1. LiGaW2O8 (P2/c), F at the O position, in the growth that favours it most: ML-r2SCAN with HSE06 band edges (remark: further charges may be stable) ΔH_f (E_F = E_VBM + E_g/2) -0.40 eV
2. ordered Mg0.2Cd0.8Te (I-4m2), Ag at the Mg position, in the growth that favours it most: ML-r2SCAN+rVV10 with HSE06 band edges (remark: further charges may be stable) ΔH_f (E_F = E_VBM + E_g/2) 0.26 eV
3. Be2ZnCu6Si3Se12 (I-4), Si on Zn's site, in the growth that favours it most: ML-r2SCAN with HSE06 band edges (remark: further charges may be stable) ΔH_f (E_F = E_VBM + E_g/2) 1.92 eV
4. russellite Bi2WO6, Zn at the W position, in the growth that favours it most: ML-r2SCAN with HSE06 band edges (remark: further charges may be stable) ΔH_f (E_F = E_VBM + E_g/2) 2.37 eV
5. MgS (P6_3mc), I at the S position, in the growth that favours it most: ML-r2SCAN+rVV10 with HSE06 band edges (remark: further charges may be stable) ΔH_f (E_F = E_VBM + E_g/2) 0.10 eV
6. ordered SrBr0.5Cl1.5 (R-3m), Sr interstitial, in the growth that favours it most: ML-r2SCAN+rVV10 with HSE06 band edges (remark: further charges may be stable) ΔH_f (E_F = E_VBM + E_g/2) -1.40 eV
7. La6MoO12 (R-3), Zr at the La position, in the growth that favours it most: ML-r2SCAN with HSE06 band edges (remark: further charges may be stable) ΔH_f (E_F = E_VBM + E_g/2) -0.28 eV
8. Hf3O3N2 (Cmcm), Ta at the Hf position: an ML model of the study of a defect (r2SCAN, against HSE06's band edges) (remark: further charges may be stable) ΔH_f of the defect at E_F = E_VBM + E_g/2 in its most favorable growth limit 0.81 eV
9. Be2SnO4 (P4122), Sn vacancy, in the growth that favours it most: ML-r2SCAN with HSE06 band edges (remark: further charges may be stable) ΔH_f (E_F = E_VBM + E_g/2) 5.84 eV
10. Zn2Be8PoS9 (Cm), interstitial Cu: an ML model of the study of a defect (r2SCAN+rVV10, against HSE06's band edges) (remark: further charges may be stable) ΔH_f of the defect at E_F = E_VBM + E_g/2 in its most favorable growth limit 2.36 eV
11. AgHg2BSe4 (I-4), B on the Ag site, in the growth that favours it most: ML-r2SCAN+rVV10 with HSE06 band edges (remark: further charges may be stable) ΔH_f (E_F = E_VBM + E_g/2) 0.90 eV
12. YSc3Se6 (P2_1/m), interstitial H atom, in the growth that favours it most: ML-r2SCAN with HSE06 band edges (remark: further charges may be stable) ΔH_f (E_F = E_VBM + E_g/2) 1.36 eV
13. Ba3(CoO3)P (P6_3/mmc), Co vacancy, in the growth that favours it most: ML-r2SCAN with HSE06 band edges (remark: further charges may be stable) ΔH_f (E_F = E_VBM + E_g/2) 1.04 eV
14. Y2O3 (C2/m), interstitial Li atom, in the growth that favours it most: ML-r2SCAN with HSE06 band edges (remark: further charges may be stable) ΔH_f (E_F = E_VBM + E_g/2) -0.63 eV
15. Sr2TiO3F2 (P4/nmm), Al at the Ti position, in the growth that favours it most: ML-r2SCAN with HSE06 band edges (remark: further charges may be stable) ΔH_f (E_F = E_VBM + E_g/2) 0.06 eV
16. LuInO3 (R-3), In vacancy, in the growth that favours it most: ML-r2SCAN with HSE06 band edges (remark: further charges may be stable) ΔH_f (E_F = E_VBM + E_g/2) 4.21 eV
17. Ca4TiN4 (P-1), O on N's site, in the growth that favours it most: ML-r2SCAN with HSE06 band edges (remark: further charges may be stable) ΔH_f (E_F = E_VBM + E_g/2) -0.36 eV
18. Ca5Ga2As6 (Pbam), Se at the As position, in the growth that favours it most: ML-r2SCAN with HSE06 band edges (remark: further charges may be stable) ΔH_f (E_F = E_VBM + E_g/2) 0.96 eV
19. HfO2 (P2_1/c), Mg at the Hf position: an ML model of the study of a defect (r2SCAN, against HSE06's band edges, with one trapped carrier's self-interaction removed) (remark: further charges may be stable) ΔH_f of the defect at E_F = E_VBM + E_g/2 in its most favorable growth limit 0.06 eV
20. ZnS (P6_3mc), S on the Zn site, in the growth that favours it most: ML-r2SCAN+rVV10 with HSE06 band edges (remark: further charges may be stable) ΔH_f (E_F = E_VBM + E_g/2) 2.37 eV
21. ZnSnP2 (I-42d), P on the Zn site, in the growth that favours it most: ML-r2SCAN+rVV10 with HSE06 band edges (remark: further charges may be stable) ΔH_f (E_F = E_VBM + E_g/2) 2.18 eV
22. CuO (Pca2_1), N at the O position, in the growth that favours it most: ML-r2SCAN+rVV10 with HSE06 band edges (remark: further charges may be stable) ΔH_f (E_F = E_VBM + E_g/2) 2.78 eV
23. PtIn6Ge2O9 (Fm-3m), F at the O position, in the growth that favours it most: ML-r2SCAN with HSE06 band edges (remark: further charges may be stable) ΔH_f (E_F = E_VBM + E_g/2) -0.38 eV
24. Ba2CaTeO6 (Fm-3m), Ti on Te's site, in the growth that favours it most: ML-r2SCAN with HSE06 band edges (remark: further charges may be stable) ΔH_f (E_F = E_VBM + E_g/2) 0.49 eV
25. arsenopyrite-type RhSb2, C at the Sb position, in the growth that favours it most: ML-r2SCAN with HSE06 band edges (remark: further charges may be stable) ΔH_f (E_F = E_VBM + E_g/2) 4.07 eV
26. BaAl2Ge2O8 feldspar, N at the O position, in the growth that favours it most: ML-r2SCAN with HSE06 band edges (remark: further charges may be stable) ΔH_f (E_F = E_VBM + E_g/2) 3.26 eV
27. Na2Zr(OH)6 (P-3), La at the Na position, in the growth that favours it most: ML-r2SCAN with HSE06 band edges (remark: further charges may be stable) ΔH_f (E_F = E_VBM + E_g/2) 1.33 eV
28. U(BiO3)2 (Pa-3), interstitial O, in the growth that favours it most: ML-r2SCAN with HSE06 band edges (remark: further charges may be stable) ΔH_f (E_F = E_VBM + E_g/2) 1.72 eV
29. BaTiO3 (R3m), interstitial H, in the growth that favours it most: ML-r2SCAN with HSE06 band edges (remark: further charges may be stable) ΔH_f (E_F = E_VBM + E_g/2) 0.61 eV
30. CaAl4S7 (Pmn2_1), Ti at the Ca position, in the growth that favours it most: ML-r2SCAN with HSE06 band edges (remark: further charges may be stable) ΔH_f (E_F = E_VBM + E_g/2) 0.77 eV
31. Ca3CdSe4 (P-43m), Cd interstitial, in the growth that favours it most: ML-r2SCAN with HSE06 band edges (remark: further charges may be stable) ΔH_f (E_F = E_VBM + E_g/2) 0.72 eV
32. CaAgSbTe3 (P2_1/m), Cl at the Te position, in the growth that favours it most: ML-r2SCAN+rVV10 with HSE06 band edges (remark: further charges may be stable) ΔH_f (E_F = E_VBM + E_g/2) 1.05 eV